Learned estimates of DFT results (not first-principles results):

| compound | symmetry | system | theory | remark | result |
|---|---|---|---|---|---|
| orthorhombic As4Ba13CeP10Th | Imma | - | ML-r²SCAN+rVV10 | - | mean electron mass 2.47 m_e |
| melt-quenched amorphous Zn23Sn13.8In5O58.2 | - | - | ML-r2SCAN | a learned potential made the glass | static dielectric constant 14.7 |
| CaAmV2O8 | I-4m2 | at 300 K | ML-r2SCAN | - | isotopically pure lattice thermal conductivity 4.3 W/(m K) |
| Bi2TeO6 | P21/c | (010) surface, from the bulk band edges | ML-r2SCAN | - | ionization energy 7.57 eV |
| monoclinic Ge7MgNi7O24Si | C2/c | - | ML-r²SCAN+U | without LO-TO splitting | top optical phonon 886 cm-1 |
| P6_3/mmc Ti(0001)/I4_1/amd NbBO4(100) interface | - | - | ML-r²SCAN+rVV10 with HSE06 band edges | this method failed a lab check | electron barrier 0.47 eV |
| orthorhombic BiO3Y | Pnma | - | ML-r2SCAN | - | shear modulus 56 GPa |
| trigonal AgSScSe | P3m1 | paired Sc-on-Se and Se-on-Sc antisites, charge: 0 | ML-r2SCAN | - | energy to exchange two nearby atoms 6.62 eV |
| triclinic BaCa2O12SrZr4 | P1 | - | ML-r²SCANh | - | static permittivity 39.8 |
| monoclinic As4BaCa5 | C2/m | (20-1) facet | ML-r²SCAN+rVV10 | - | ionization energy 2.94 eV |
| monoclinic C5H7Br2ClN2O | P2_1/c | - | ML-r²SCAN+rVV10 | - | mean electron mass 5.4 m_e |
| rhombohedral As4CdGa4Se | R3m | (11-20) facet | ML-r2SCAN | - | ionization energy 5.34 eV |
| hexagonal HfLa3Sb5 | P6_3/mcm | paired La-on-Hf and Hf-on-La antisites, charge: 0 | ML-r²SCAN+rVV10 | - | energy to exchange two nearby atoms 2.77 eV |
| hexagonal ScZr3 | P6_3/mmc | - | ML-r2SCAN | - | phonon-limited resistivity at 300 K 51 μΩ cm |
| Sc3Sb5O12 | I213 | - | ML-r2SCAN | - | estimated band gap 3.15 eV |
| interface of β-AlxIn1−xGaO3 (x = 0.5) with β-Al1.5In0.25Ga0.25O3 on β-Al0.25Ga1.75O3(010) | - | - | an ML model of a dielectric-dependent hybrid with spin–orbit coupling | this method failed a lab check | hole barrier from the first layer into the second 0.43 eV |
| monoclinic Cu2O6Si | Cm | - | ML-r²SCAN+U | - | energy of formation -1.20 eV/atom |
| interface of β-Sc0.5In0.25Ga1.25O3 with β-AlxIn1−xGaO3 (x = 0.75) on β-Al0.75In0.5Ga0.75O3(−201) | - | - | an ML model of a dielectric-dependent hybrid with spin–orbit coupling | this method failed a lab check | hole barrier from the first layer into the second 0.09 eV |
| La4Cu2AuC2 | P42/nmc | - | ML-r2SCAN | - | plasma frequency 2.85 eV |
| cubic Ac2Hf2Mg2O8Se | Fd-3m | - | ML-r²SCAN and HSE06 | - | static permittivity 22.6 |
| amorphous Ge36Si7Te49S8 | - | - | ML-r2SCAN | a learned potential made the glass | static dielectric constant 21.9 |
| amorphous Al2O3 with an OsRu metal gate, interfacial oxygen 4.5 nm⁻² | - | - | ML-r2SCAN | a learned potential made the glass | unrelaxed work of separation 1.62 J/m² |
| Sr2LiAlTe4P2Se6 | C2/m | - | ML-HSE06 | - | estimated band gap 1.14 eV |
| orthorhombic Au5RhZn2 | Fmmm | - | ML-r2SCAN | - | estimated band gap 0.00 eV |
| amorphous Ti45Mg29Si26 oxide | - | - | ML-r2SCAN | a learned potential made the glass | static dielectric constant 13.8 |
| tetragonal Ag2O6SiTe | P4_3 | - | ML-r2SCAN | - | hole mass 5.4 m_e |
| tetragonal Fe3GaN4 | P-4m2 | (114) facet | ML-r2SCAN | - | ionization energy 4.61 eV |
| melt-quenched amorphous Si22Hf11.3O66.7 | - | - | ML-r²SCAN+rVV10 | a learned potential made the glass | density 4.33 g/cm³ |
| monoclinic Al2Cu2S3Se | C2 | C replacing S (C_S) | ML-HSE06 | further charges may be stable | transition level above valence band (0/-1) 0.73 eV |
| melt-quenched amorphous Te37.7Ca1.6O28.6N32.2 | - | - | ML-r²SCAN+rVV10 | a learned potential made the glass | formation energy -0.53 eV/atom |
| Al2SiO5(101) (andalusite type)–Ag(001) interface | - | - | ML-r²SCAN+rVV10 with HSE06 band edges | - | electron barrier 2.66 eV |
| Fm-3m Pt(111)/Pa-3 SrN2O6(100) interface | - | - | ML-r²SCAN+rVV10 with HSE06 band edges | this method failed a lab check | electron barrier 1.50 eV |